Estimated by a model fitted to DFT

Mo(110)/ZnAl₂O₄(001) stack by ML-r²SCAN+rVV10 (remark: this method failed a lab check: a work of adhesion's change between two substrates) → work of separation 1.72 J/m²